Machine-learning estimates for real and hypothetical materials (not simulated directly)

We ran ML-r2SCAN with HSE06 band edges on the V3Pd/H-terminated diamond(001) metal-semiconductor junction (remark: this method failed a lab check) and found that its n-SBH is 4.6 eV. When the ScB2/AlGaN2(000-1) metal-semiconductor junction is calculated with ML-r2SCAN with HSE06 band edges (remark: this method failed a lab check), the n-SBH is 0.2 eV. When the NiB/α-Ga2O3(0001) metal-semiconductor junction is calculated with ML-r2SCAN with HSE06 band edges (remark: this method failed a lab check), the n-SBH is 0.7 eV. When the Pt2Ge/Si(001) metal-semiconductor junction, with interfacial As is calculated with ML-r2SCAN with HSE06 band edges (remark: this method failed a lab check), the n-SBH is 0.5 eV. We ran ML-r2SCAN with HSE06 band edges on ScZn on Si(001), with segregated Pt (remark: this method failed a lab check) and found that its n-SBH is 0.2 eV. We ran ML-r2SCAN with HSE06 band edges on the NbO/InGaP2(001) metal-semiconductor junction (remark: this method failed a lab check) and found that its n-SBH is 0.9 eV. When the ZrH/β-Ga2O3(010) metal-semiconductor junction is calculated with ML-r2SCAN with HSE06 band edges (remark: this method failed a lab check), the n-SBH is 0.2 eV. We ran ML-r2SCAN with HSE06 band edges on the PdPb2/AlP(001) metal-semiconductor junction (remark: this method failed a lab check) and found that its n-SBH is 0.9 eV. When the TiGa3/Si(001) metal-semiconductor junction is calculated with ML-r2SCAN with HSE06 band edges (remark: this method failed a lab check), the n-SBH is 0.4 eV. We ran ML-r2SCAN with HSE06 band edges on the LaIr2/β-Ga2O3(001) metal-semiconductor junction (remark: this method failed a lab check) and found that its n-SBH is 0.2 eV. When the PtTe2/AlGaN2(10-10) metal-semiconductor junction is calculated with ML-r2SCAN with HSE06 band edges (remark: this method failed a lab check), the n-SBH is 2.1 eV. When ZrVSi on H-terminated diamond(111) is calculated with ML-r2SCAN with HSE06 band edges (remark: this method failed a lab check), the n-SBH is 4.5 eV. When the VRh/SiGe(001) metal-semiconductor junction is calculated with ML-r2SCAN with HSE06 band edges (remark: this method failed a lab check), the n-SBH is 0.7 eV. We ran ML-r2SCAN with HSE06 band edges on the Ni3Ge/3C-SiC(001) metal-semiconductor junction (remark: this method failed a lab check) and found that its n-SBH is 0.7 eV. When the NiP3/GaN(000-1) metal-semiconductor junction is calculated with ML-r2SCAN with HSE06 band edges (remark: this method failed a lab check), the n-SBH is 0.5 eV. We ran ML-r2SCAN with HSE06 band edges on HfNi2Si2 on β-Ga2O3(010) (remark: this method failed a lab check) and found that its n-SBH is 0.2 eV. When the YIn/Si(111) metal-semiconductor junction is calculated with ML-r2SCAN with HSE06 band edges (remark: this method failed a lab check), the n-SBH is 0.3 eV. We ran ML-r2SCAN with HSE06 band edges on the MoP/Si(001) metal-semiconductor junction (remark: this method failed a lab check) and found that its n-SBH is 0.5 eV. When Mg3La on 4H-SiC(0001) is calculated with ML-r2SCAN with HSE06 band edges (remark: this method failed a lab check), the n-SBH is 1.1 eV. We ran ML-r2SCAN with HSE06 band edges on the Cu2As/GaAs(001) metal-semiconductor junction (remark: this method failed a lab check) and found that its n-SBH is 0.8 eV. When the Au5Sn/InAlP2(001) metal-semiconductor junction is calculated with ML-r2SCAN with HSE06 band edges (remark: this method failed a lab check), the n-SBH is 1.3 eV. When the VP/Cd2SeTe(001) metal-semiconductor junction is calculated with ML-r2SCAN with HSE06 band edges (remark: this method failed a lab check), the n-SBH is 0.1 eV. We ran ML-r2SCAN with HSE06 band edges on CrSi on 3C-SiC(001) (remark: this method failed a lab check) and found that its n-SBH is 0.4 eV. When TiNi2Ga on H-terminated diamond(001) is calculated with ML-r2SCAN with HSE06 band edges (remark: this method failed a lab check), the n-SBH is 4.9 eV.